Estimated by a model fitted to DFT

estimated r²SCAN+rVV10 run on LaSe (100) [Fm-3m]/ZrO2 (111) [Fm-3m] stack (remark: this method failed a lab check: work of separation) finished: W_sep = 1.01 J m-2
estimated r²SCAN+rVV10 run on F-43m ScPdSb(110) on P-4m2 InGaSb2(100) [zincblende (110)] finished: W_sep = 1.87 J m-2
estimated r²SCAN+rVV10 run on I-42m Cu2WS4(001) on I41/a SrMoO4(001) finished: W_sep = 0.4 J m-2
estimated r²SCAN+rVV10 run on ScGe (010) [Cmcm]/Y4C5 (100) [Pbam] stack finished: W_sep = 1.34 J m-2
estimated r²SCAN+rVV10 run on Im-3m Na(110) on P-3m1 SrMg2Sb2(0001) (remark: this method failed a lab check: work of separation) finished: W_sep = 0.46 J m-2
estimated r²SCAN+rVV10 run on NiSb (10-11) [P6_3/mmc]/AgAlTe2 (103) [I-42d] stack (remark: this method failed a lab check: work of separation) finished: W_sep = 1.31 J m-2
estimated r²SCAN+rVV10 run on Pm-3n V3Si(100) on Fd-3m NdPt2(111) finished: W_sep = 3.72 J m-2
estimated r²SCAN+rVV10 run on Rh(001) on LiCl(001) (rock salt structure) (remark: this method failed a lab check: a work of adhesion's change between two substrates) finished: W_sep = 0.64 J m-2
estimated r²SCAN+rVV10 run on CoSn (0001) [P6/mmm]/Ni3C (10-14) [R-3c] stack finished: W_sep = 4.18 J m-2
estimated r²SCAN+rVV10 run on P-3m1 Ce2N2Se(01-11) on Pnma NaMgF3(010) finished: W_sep = 0.92 J m-2
estimated r²SCAN+rVV10 run on P4/mmm BaNb7O9(001) on Fm-3m CaTe(100) (remark: this method failed a lab check: work of separation) finished: W_sep = 0.59 J m-2
estimated r²SCAN+rVV10 run on P63/mmc Co(10-10) on Pnma PtGe(001) finished: W_sep = 2.92 J m-2
estimated r²SCAN+rVV10 run on P4/mbm Mo3B2(100) on Pnnm PtGe2(110) finished: W_sep = 3.35 J m-2
estimated r²SCAN+rVV10 run on interface between Bi (0001) and YF3 (111) (remark: this method failed a lab check: a work of adhesion's change between two substrates) finished: W_sep = 0.28 J m-2
estimated r²SCAN+rVV10 run on TaNi2 (001) [I4/mmm]/Ti5Si3 (10-10) [P6_3/mcm] stack finished: W_sep = 4.68 J m-2
estimated r²SCAN+rVV10 run on PtSn (10-10) [P6_3/mmc]/Pm (0001) [P6_3/mmc] stack finished: W_sep = 2.75 J m-2
estimated r²SCAN+rVV10 run on Mo (110) [Im-3m]/Hf5Te4 (100) [I4/m] stack finished: W_sep = 2.1 J m-2
estimated r²SCAN+rVV10 run on interface between Co (0001) and NbN (110) (remark: this method has passed no lab check, and failed one on pairs that react) finished: W_sep = 3.79 J m-2
estimated r²SCAN+rVV10 run on SrTiO3 (100) [Pm-3m]/ZnIn2Se4 (001) [I-4] stack finished: W_sep = 0.99 J m-2
estimated r²SCAN+rVV10 run on LuIr2 (110) [Fd-3m]/HfMo2 (110) [Fd-3m] stack finished: W_sep = 6.33 J m-2
estimated r²SCAN+rVV10 run on Cd (0001) [P6_3/mmc]/VB2 (10-11) [P6/mmm] stack finished: W_sep = 1.48 J m-2
estimated r²SCAN+rVV10 run on NbIr3 (110) [Pm-3m]/AuSn (10-11) [P6_3/mmc] stack finished: W_sep = 3.51 J m-2
estimated r²SCAN+rVV10 run on CaZn2As2 (10-11) [P-3m1]/Cu2CdGeS4 (010) [Pmn2_1] stack finished: W_sep = 0.49 J m-2
estimated r²SCAN+rVV10 run on Zn2SnO4 (101) [Imma] [spinel (111)]/HfO2 (111) [Fm-3m] stack finished: W_sep = 0.89 J m-2